This document contains no calculations or measurements, only machine-learned estimates of what each named method would give. Some random noise has been added.

ML-HSE06 puts the pair binding energy for neutral pair from neutral constituents (positive = bound) for a vacancy of O next to interstitial W in cubic Y2O3 (Ia-3) at 1.42 eV.
For the E_b for neutral pair from neutral constituents (positive = bound) for Ti on B's site next to interstitial B in BN (F-43m), the ML-HSE06 value is 0.7 eV.
Within ML-HSE06, the binding energy of the complex for neutral defects (energy released on pairing) for interstitial Fe next to interstitial W in zinc-blende GaP (F-43m) comes to 1.30 eV.
Within ML-HSE06, the pair binding strength (energy by which the neutral pair lies below its separate neutral constituents) for the Se vacancy in tungsten diselenide monolayer after capturing one Li atom adsorbed on the sheet comes to about 1.6 eV.
Based on ML-HSE06, the association energy (energy cost of separating the pair) for neutral defects for an O self-interstitial neighboring Au at the Si position in alpha-quartz SiO2 is estimated at 1.9 eV.
Q: What is the ML-HSE06 association energy (neutral pair from neutral constituents, positive = bound) for In on Ga's site next to Ti on Ga's site in wurtzite GaN (P63mc)? A: 1.2 eV.
The complex binding energy (neutral pair from neutral constituents, positive = bound) for the (Coᵢ–Scᵢ) defect complex in ZnTe, according to ML-HSE06, is 1.2 eV.
The ML-HSE06 value of the E_b (positive if bound) for neutral defects for an antimony substitutional on oxygen adjacent to a copper substitutional on magnesium in MgO is 1.7 eV.
The ML-HSE06 data give the complex binding energy (neutral defects, isolated defects minus complex) for N on O's site next to P on Hf's site in HfO2 (Pca21) as 4.7 eV.
If you need the binding energy (cost of moving the two defects far apart, all species neutral) for O substituting for S in the first coordination shell of the Mo adatom in tungsten disulfide monolayer, ML-HSE06 gives 1.04 eV.
The pairwise binding energy obtained with ML-HSE06 for the nearest-neighbour pair of P on the S sublattice and Se substituting for S in tungsten disulfide monolayer (remark: all defects neutral) is about 0.6 eV.
At the ML-HSE06 level, the binding energy (neutral pair from neutral constituents, > 0 is attractive) for an Y dopant on a Cd site complexed with a Si dopant on a Te site in zinc blende CdTe (F-43m) is 1.1 eV.
In the ML-HSE06 description of fluorine in an interstitial position adjacent to selenium substituting for oxygen (F_i–Se_O) in hexagonal La2O3, the binding energy (positive if they attract) (between neutral defects) is 0.65 eV.
In the ML-HSE06 description of a N_{O}-Sr_{Si} pair in zircon-type HfSiO4, the pairing energy (neutral pair from neutral constituents, energy released on pairing) is about 2.44 eV.
Here the binding energy (positive if they attract) (between neutral defects) for the sodium-gold pair (Naᵢ–Auᵢ) in 2H-WS₂ is given by ML-HSE06 as about 0.9 eV.
